Surrogate-model predictions

Within ML-estimated HSE06, one Sn atom in place of a host Si atom paired with Y substituting for Hf at nearest-neighbour distance in hafnon (HfSiO4) (remark: shallow levels aren't counted) is found to have a transition level for -1/-3 relative to the VBM of 5.99 eV. A complex of a Si_Ga substitution and a V_N vacancy in wurtzite GaN was studied in estimated HSE06 (remark: shallow levels aren't counted), where its location of ε(+4/+2) above the valence band edge equals 0.1 eV. Within ML-estimated HSE06, Fe at a Cu site paired with a S atom occupying an O site in cuprite Cu2O (remark: shallow levels aren't counted) is found to have a +1/0 level relative to the VBM of 1.25 eV. Within estimated HSE06, the N-on-O substitution immediately neighbouring the N_O substitutional defect in monoclinic HfO2 (remark: shallow levels aren't counted) is found to have a ε(+3/+2) − E_V of 2.03 eV.